crystal  functional  remark  interfacial work of separation [J/m^2]
I4/mcm Fe2B(211) on P63mc AlN(11-20)  ML-r2SCAN+rVV10  this method failed a lab check  2.3
palladium monogermanide (111)/MgAg (110)  ML-r2SCAN+rVV10  this method failed a lab check  2.2
RbLaSe2 (0001)/tetragonal zirconia (001)  ML-r2SCAN+rVV10  this method failed a lab check  0.2
ruthenium (10-11)/silver chloride (110), coincidence cell 2  ML-r2SCAN+rVV10  this method failed a lab check  1.8